Estimates, from a fitted model

# ML-estimated highest Raman-active frequency [cm⁻¹]; ML-estimated heat of formation [eV per atom]; ML-estimated Debye temperature [K]; ML-estimated thermal conductivity λ [W m⁻¹ K⁻¹]
SbSCl (Pnma): 337 -0.61 190 1.3
S2O: 864 -0.54 190 3.9
BaGaCH: 1973 -0.36 350 5.2
Rb2ReH9: 2013 -0.24 200 1.6
Zn0.95Cu0.05F2: 526 -2.60 410 5.0
Hg4GeS6: 386 -0.29 170 0.64
Se4W1.26Mo0.74: 339 -0.69 240 24
Rb3MgO8: 1017 -1.19 260 1.2